Output of a DFT surrogate for materials that may not exist (not calculations):

strontium vanadium sulfide (SrV2S6) (P21/c)
functional: ML-HSE
largest local moment: 1.52 μ_B